Approximate values from a learned model for materials that may not exist:

* PtGe(001)/Ba$_{3}$As$_{14}$(010): ML-r2SCAN+rVV10 with HSE06 band edges (remark: this method failed a lab check) n-SBH 0.82 eV
* YSi(001)/Si$_{2}$CN$_{4}$(100): ML-r2SCAN+rVV10 with HSE06 band edges (remark: this method failed a lab check) n-SBH 2.69 eV
* ScTe(10$\bar{1}$3)/cubic CdS(110), coincidence cell 2: ML-r2SCAN+rVV10 with HSE06 band edges (remark: this method failed a lab check) n-SBH -0.11 eV
* Sb$_{2}$Te(0001)/GeSe(100): ML-r2SCAN+rVV10 with HSE06 band edges (remark: this method failed a lab check) n-SBH 0.80 eV
* Al(111)/RbErS$_{2}$(10$\bar{1}$4), coincidence cell 3: ML-r2SCAN+rVV10 with HSE06 band edges (remark: this method failed a lab check; 4f levels left out) n-SBH 0.84 eV
* Mg(10$\bar{1}$0)/SiC(110) (F$\bar{4}$3m): ML-r2SCAN+rVV10 with HSE06 band edges (remark: this method failed a lab check) n-SBH 0.61 eV
* TaSi$_{2}$(0001)/Ba$_{3}$SiO$_{5}$(001): ML-r2SCAN+rVV10 with HSE06 band edges (remark: this method failed a lab check) n-SBH 2.57 eV
* NiAl(110)/Pr$_{2}$O$_{2}$Te(103): ML-r2SCAN+rVV10 with HSE06 band edges (remark: this method failed a lab check; 4f levels left out) n-SBH 1.16 eV
* ThRh$_{3}$(111)/TiO$_{2}$(101) (I4$_{1}$/amd): ML-r2SCAN+rVV10 with HSE06 band edges (remark: this method failed a lab check) n-SBH 0.16 eV
* Fe(111)/Ca$_{4}$P$_{2}$O(001): ML-r2SCAN+rVV10 with HSE06 band edges (remark: this method failed a lab check) n-SBH 0.26 eV
* Al(111)/Mg$_{3}$NF$_{3}$(100): ML-r2SCAN+rVV10 with HSE06 band edges (remark: this method failed a lab check) n-SBH 1.89 eV
* NiAl(110)/InGaP$_{2}$(112) [zincblende (110)], coincidence cell 2: ML-r2SCAN+rVV10 with HSE06 band edges (remark: this method failed a lab check) n-SBH 0.65 eV
* P4/mmm FePd(101) on R3m Sb2TeSe2(0001): ML-r2SCAN+rVV10 with HSE06 band edges (remark: this method failed a lab check) n-SBH -0.24 eV
* Ta$_{2}$Ni(211)/LaYO$_{3}$(100): ML-r2SCAN+rVV10 with HSE06 band edges (remark: this method failed a lab check) n-SBH 2.10 eV
* FePt(100)/AgGaS$_{2}$(101): ML-r2SCAN+rVV10 with HSE06 band edges (remark: this method failed a lab check) n-SBH 0.94 eV
* P4/mmm TiAl(101) on P4/nmm CaHCl(001): ML-r2SCAN+rVV10 with HSE06 band edges (remark: this method failed a lab check) n-SBH 1.38 eV
* Pnma NiSi(011) on P63/mmc MoTe2(0001): ML-r2SCAN+rVV10 with HSE06 band edges (remark: this method failed a lab check) n-SBH 0.35 eV
* Cr$_{3}$C(010)/AlInAs$_{2}$(100) [zincblende (110)]: ML-r2SCAN+rVV10 with HSE06 band edges (remark: this method failed a lab check) n-SBH 0.45 eV
* TiW(110) [bcc (110)]/Cu$_{2}$CdSiTe$_{4}$(001): ML-r2SCAN+rVV10 with HSE06 band edges (remark: this method failed a lab check) n-SBH 0.79 eV
* Cu(110)/InN(11$\bar{2}$0): ML-r2SCAN+rVV10 with HSE06 band edges (remark: this method failed a lab check) n-SBH -0.65 eV
* LaRh(111)/SrZn$_{2}$P$_{2}$(0001): ML-r2SCAN+rVV10 with HSE06 band edges (remark: this method failed a lab check) n-SBH 0.65 eV
* NbB(010)/Ba$_{4}$As$_{2}$O(001): ML-r2SCAN+rVV10 with HSE06 band edges (remark: this method failed a lab check) n-SBH -0.19 eV
* Tm(0001)/CdF$_{2}$(110), coincidence cell 2: ML-r2SCAN+rVV10 with HSE06 band edges (remark: this method failed a lab check; 4f levels left out) n-SBH -0.05 eV
* YMg(111)/CaO(100): ML-r2SCAN+rVV10 with HSE06 band edges (remark: this method failed a lab check) n-SBH 0.84 eV
* VN(100)/WO$_{3}$(001): ML-r2SCAN+rVV10 with HSE06 band edges (remark: this method failed a lab check) n-SBH -0.68 eV
* Cu(100)/SrMg$_{2}$N$_{2}$(10$\bar{1}$1): ML-r2SCAN+rVV10 with HSE06 band edges (remark: this method failed a lab check) n-SBH 1.63 eV
* Fm-3m HfN(100) on Fm-3m K2Te(111): ML-r2SCAN+rVV10 with HSE06 band edges (remark: this method failed a lab check) n-SBH -0.05 eV
* P6/mmm YbSi2(11-20) on P4mm PbTiO3(100): ML-r2SCAN+rVV10 with HSE06 band edges (remark: this method failed a lab check) n-SBH 0.35 eV
* ScB$_{2}$(0001)/Sr$_{3}$BiN(100): ML-r2SCAN+rVV10 with HSE06 band edges (remark: this method failed a lab check) n-SBH 0.61 eV
* CuSe$_{2}$(010)/InGaO$_{3}$(11$\bar{2}$0): ML-r2SCAN+rVV10 with HSE06 band edges (remark: this method failed a lab check) n-SBH 1.45 eV
* P63/mmc Ta4AlC3(0001) on P63/mmc InSe(0001): ML-r2SCAN+rVV10 with HSE06 band edges (remark: this method failed a lab check) n-SBH 0.58 eV
* CoPt(001)/Ge(100), coincidence cell 2: ML-r2SCAN+rVV10 with HSE06 band edges (remark: this method failed a lab check) n-SBH 0.63 eV